Approximate values: calculated results with some random noise added.

The metastable transition level ε(+1/0) measured down from the CBM obtained with approximate HSE06 for F on O's site next to a vacancy of Ti in anatase TiO2 (I41/amd) (remark: the host may rearrange around F_O–v_Ti(+1); the host may rearrange around F_O–v_Ti(0)) is 1.4 eV.
The approximate r2SCAN result for the E_m (3D) of oxygen-vacancy-assisted migration of oxygen-site carbon in α-quartz silica (q=0, unpaired electrons: 2) (remark: The r2SCAN search in the smaller supercell gave a path whose top lies 0.2 eV above this path's highest saddle in that same cell) is about 4.5 eV.
The entry for the cubic strontium oxide (100)/rhombohedral barium hexafluorogermanate (10-10) interface records the approximate r2SCAN+rVV10 with HSE06 band edges band offset VBM(SrO) − VBM(BaGeF6) as 5.17 eV.
The transition level ε(0/-1) measured from the VBM for a v_O-S_O pair in quartz (silica) (P3221), according to approximate HSE06, is about 7.81 eV.
The approximate r2SCAN number for the interfacial segregation energy relative to bulk In0.25Ga0.75As of Zn incorporated on Ga or In sites at the In0.25Ga0.75As/GaAs(001) heterojunction interface (1.56×10¹⁴ cm⁻²) is about 0.0 eV.
The approximate r2SCAN functional places the metastable transition level ε(-2/-3) measured from the VBM for a H_i-v_Hf pair in monoclinic HZO (Pc, atomically ordered alloy) at about 0.38 eV.
Going by approximate HSE06, the ΔE_m ([0 0 1] direction) for As migration by the interstitial mechanism in Si3N4 (P63/m, β-phase, charge +1) should be about 0.08 eV.
The energy of partitioning from GaN into Al0.25Ga0.75N for Sc incorporated on Al or Ga sites at the Al0.25Ga0.75N/GaN(0001) heterojunction interface (2.85×10¹⁴ cm⁻²), according to approximate HSE06, is about -0.10 eV.
The transition level ε(0/-1) measured from the VBM that approximate HSE06 assigns to Zr on Sc's site next to Zr on Sc's site in cubic Sc2O3 (Ia-3) is 5.40 eV.
Question: For Ge on (001)-oriented Si0.25Ge0.75 with Al occupying Ge or Si lattice sites at the interface (1.59×10¹⁴ cm⁻²) (remark: the alloy is an ordered stand-in), what is the interfacial segregation energy relative to bulk Si0.25Ge0.75 in approximate HSE06? Answer: about -0.1 eV.
Approximate r2SCAN puts the E_seg (from bulk Si) for In in place of Ge or Si at the interface of Ge on Si(110) (1.59×10¹⁴ per cm²) at about -0.29 eV.
The approximate r2SCAN value of the highest saddle-point energy for solute jumps for oxygen-vacancy-assisted migration of oxygen-site chlorine in monoclinic zirconia (q=+3) is about 1.36 eV.
In this work, the ideal work of separation for Fm-3m MgSe(100) on R3m BaTiO3(11-20) at the approximate r2SCAN+rVV10 level is about 1.00 J m⁻².
The approximate r2SCAN with HSE06 band edges functional places the hole barrier height for a film of Ag3Sb on AlGaAs2 (001) (remark: this method failed its lab check) at about 0.65 eV.
For the O interstitial at the interface between Si0.5Ge0.5 and the Ge(001) substrate (0.78×10¹⁴ cm⁻²) (remark: the alloy is an ordered stand-in), the interfacial segregation energy relative to bulk Si0.5Ge0.5 expected from approximate r2SCAN is 0.0 eV.
